HfSi on GaN(0001)
functional: ML-r²SCAN
areal energy density of the interface: 0.38 J/m2

a-Ge13.7Hf11.7Na7.4Zn6.3O60.9
functional: ML-r²SCAN with HSE06's shift
remark: a learned potential made the glass; this method failed a lab check
estimated Tauc gap energy ET: 4.57 eV

orthorhombic HfSi (space group Cmcm), (001)-oriented surface
functional: ML-r²SCAN
electron work function: 3.68 eV

S4Au3Sn2 (space group C2/m)
functional: ML-r²SCAN
free-carrier plasma frequency: 2.86 eV

interface of In0.875Ga0.125As with In0.3125Al0.6875As0.9375P0.0625, pseudomorphic on InP(001)
functional: ML-HSE06 with spin–orbit coupling
remark: this method failed a lab check
Ev(In0.875Ga0.125As) - Ev(In0.3125Al0.6875As0.9375P0.0625): 0.40 eV

In0.5625Ga0.4375Sb/In0.6875Ga0.3125As on InAs0.1875Sb0.8125(001)
functional: ML-HSE06 with spin–orbit coupling
remark: this method failed a lab check
Ec(In0.6875Ga0.3125As) - Ec(In0.5625Ga0.4375Sb): -0.72 eV

monoclinic Ni4GaVAl2Mn2 (space group P21/m)
functional: ML-r²SCAN
B0: 147 GPa

amorphous Pt56Sr19Si16Hf9 oxynitride with 32% N
functional: ML-r²SCAN+rVV10
remark: a learned potential made the glass
mass density: 7.57 g/cm^3

monoclinic Sn9MgGdGe7SbTe21 (space group Cm)
functional: ML-HSE06
estimated band gap: 0.67 eV

1L-MoSSe (Se side down) on a Mo(110) electrode
functional: ML-r²SCAN+rVV10
unrelaxed work of separation W_sep: 1.60 J/m2

amorphous titanium-silicon-selenium (41 at.% Ti, 54 at.% Si and 5 at.% Se)
functional: ML-r²SCAN+rVV10
remark: a learned potential made the glass
mass density: 4.33 g/cm^3

amorphous antimony-phosphorus-selenium (36 at.% Sb, 8 at.% P and 56 at.% Se)
functional: ML-r²SCAN+rVV10
remark: a learned potential made the glass
energy of formation: -0.15 eV/atom

LiZn2AgHgGeTe2 (space group C2), neutral Ag vacancy, Ag-rich
functional: ML-r²SCAN+rVV10
defect formation enthalpy ΔHf: 0.36 eV

orthorhombic SnGa2MoTa8 (space group Cccm), (201)-oriented surface
functional: ML-PBEsol
surface formation energy: 2.34 J/m2

largely disordered W3Ba on amorphous HfO2 with 2 O/nm² between them
functional: ML-r²SCAN
remark: a learned potential made the glass
unrelaxed work of separation: 2.76 J/m2

Ag2HfI6 (space group P21/c), (100) surface
functional: ML-r²SCAN+rVV10
valence band maximum below the vacuum level: 6.18 eV